Neural-network predictions (not calculations).

Formula; Space group; System; Method; Remark; Result
amorphous Si24Te12Se30S34; -; -; an ML model of a learned potential; -; mass density 2.9 g/cm³
HfTe2; P-3m1; (10-10) surface; ML-r2SCAN meta-GGA; -; work function φ 5.0 eV
amorphous W35Ta33Ge32 oxide; -; -; ML-r2SCAN+rVV10; a learned potential made the glass; modulus of elasticity in tension 51 GPa
Cu(111) on Al2SiO5(101) (andalusite structure); -; -; ML-r2SCAN+rVV10; this method failed a lab check; work of separation W_sep 0.7 J m-2
amorphous Ta51Pb29Sn20 oxide; -; -; ML-r2SCAN+rVV10; a learned potential made the glass; formation energy -2.5 eV/atom
In₀.₁₈₇₅Ga₀.₈₁₂₅As₀.₂₅Sb₀.₇₅/AlAs heterojunction, strained to InP (110); -; -; ML-HSE06 with spin–orbit coupling; this method failed a lab check; hole barrier from the first layer into the second layer 1.2 eV
Pnma Ca3AsN(100) on F-43m ZnS(100), fit 2; -; -; ML-r2SCAN+rVV10 with HSE06 band edges; -; hole barrier from the film into the substrate 1.7 eV
ML PbI₂ supported on Pd (111); -; -; ML-r2SCAN+rVV10; -; energy per unit area to separate the interface into unrelaxed slabs 1.1 J m-2
Hf₄FeP; P4/mcc, #124; neutral P vacancy (V_P), P-rich growth conditions; ML-r2SCAN meta-GGA; -; formation energy E_f 3.5 eV
ScSiSe3; P-31m; (2-1-12) surface; ML-r2SCAN meta-GGA; -; VBM depth below vacuum 6.0 eV
non-crystalline CoZrFe (atomic ratio Co:Zr:Fe = 64:18:18); -; -; ML-r2SCAN meta-GGA; "a learned potential made the glass; the modulus is about 15% above a fully relaxed glass's"; modulus of elasticity in tension 137 GPa
MgHfAgAu; F4̄3m, #216; -; ML-PBEsol with spin–orbit coupling; -; room-temperature resistivity 26 uOhm cm
ZnTeS glass (atomic ratio Zn:Te:S = 7:18:75); -; -; ML-r2SCAN+rVV10; a learned potential made the glass; mass density 3.1 g/cm³
In0.375Ga0.625As0.4375Sb0.5625/In0.125Ga0.875As0.25P0.75 on GaSb(001); -; -; ML-HSE06 with spin–orbit coupling; this method failed a lab check; electron barrier from the first layer into the second layer 0.0 eV
Ir(001) on Nb2O5(110) (B-type pentoxide structure); -; -; ML-r2SCAN+rVV10; this method failed a lab check; work of separation W_sep 1.4 J m-2
K3MnRh3Se8; P-1; -; ML-r2SCAN meta-GGA; -; effective mass (holes) 2.7 m₀
Ca₀.₅Pb₀.₅Hf₀.₅Ti₀.₅O₃/BaSnO₃ heterojunction, strained to LaSc₀.₂₅In₀.₇₅O₃ (001); -; -; an ML model of a dielectric-dependent hybrid with spin–orbit coupling; this method failed a lab check; hole barrier from the first layer into the second layer 1.6 eV
BPO₄ (100) covered by Mo₂N (001); -; -; ML-r2SCAN+rVV10 with HSE06 band edges; this method failed a lab check; Schottky barrier to the conduction band 3.2 eV
Zn₂I₅Cl; P2₁/m, #11; -; ML-r2SCAN meta-GGA; -; E_form -0.6 eV/atom
GaIn₂Br₅; Pnma, #62; -; ML-GW (G0W0@HSE06); -; predicted energy band gap 3.8 eV
Ta–Al–O glass (17.8 at.% Ta, 15.1 at.% Al and 67.1 at.% O); -; -; ML-r2SCAN meta-GGA; a learned potential made the glass; low-frequency dielectric constant 13
Ca3PdN; Pmma; -; ML-DFT (PBEsol); -; E_form -0.7 eV/atom
Na₂Ba(PO₄)F; Pbcn, #60; -; ML-r2SCAN meta-GGA; -; E_form -2.9 eV/atom
K₇Mo₃O₁₃; Cm, #8; -; ML-r2SCAN+U+rVV10; -; electron effective mass 26 m₀